The following values are all machine-learning estimates of the named functional's results, rather than calculations or measurements. Some random noise has been added.

Entry for In(101) deposited over 6.1e14 atoms/cm² of C on MgF2(110) (rutile structure) (remark: this method failed a lab check: a work of adhesion's change between two substrates): estimated r2SCAN+rVV10 relaxed interfacial work of separation = 0.5 J/m².
Q: What is the estimated r2SCAN segregation energy (dopant energy at the best interface site minus that inside the semiconductor) for the Co_i defect at the SiGe(001) face beneath a layer of Pd2Ge (Fe2P type) (remark: an idealized interface)? A: -1.8 eV.
System: the O interstitial in the interfacial region of RhBi/Si(001) (remark: an idealized interface); functional: estimated r2SCAN; interfacial dopant segregation energy: -0.9 eV.
In estimated r2SCAN, the work of separation (relaxed, with the impurity staying on whichever surface gives the lower energy) associated with an overlayer of Mo(110) on LaScO3(001) (orthorhombic perovskite structure) with B at 1 monolayer coverage at the buried interface (remark: not checked against measurements) is 1.6 J/m2.
The estimated HSE06 result for the binding energy of one Te atom in place of a host S atom directly beside an adsorbed W atom in monolayer MoS2 (remark: all defects neutral) is about -1.5 eV.
Modelling Sb on a host lattice site as a nearest neighbour of an interstitial Ag atom in Si (Fd-3m) with estimated HSE06, one finds that the binding energy (cost of moving the two defects far apart, all species neutral) is about -0.1 eV.
The estimated r2SCAN+rVV10 functional places the impurity-modified work of separation for the Nb(110)/fluorite-type CaF2(111) interface after the addition of a sheet density of 1.1e15 B atoms per cm² (remark: this method failed a lab check: a work of adhesion's change between two substrates) at 0.61 J/m².
For reference, the estimated HSE06 pairing energy (isolated neutral defects minus neutral pair, positive if bound) for the B_Si substitutional defect and a single Sc interstitial side by side in α-quartz SiO2 is about 7.5 eV.
Entry for an interstitial Pt atom at the interface between Ta and SiGe(110) (remark: an idealized interface): estimated r2SCAN segregation energy = -2.5 eV.
With exchange and correlation described by estimated HSE06, the pairwise binding energy for the nearest-neighbour configuration of an interstitial Ni atom and interstitial Pd in InGaAs2 (P-4m2) (remark: all defects neutral) is 0.50 eV.
This section concerns interstitial Cr with Te at a site normally held by Se as its nearest neighbour in ZnSe (F-43m) (remark: all defects neutral), whose defect-defect binding energy in estimated HSE06 is about 0.71 eV.
For the film-substrate work of separation (including relaxation, with the impurity remaining on the surface where it is more stable) of the Ag(001)/C40-type TaSi2(0001) interface after the addition of 1.0e15 atoms/cm² of O (remark: this method has passed no lab check, and failed one on pairs that react), estimated r2SCAN+rVV10 yields 0.60 J/m2.
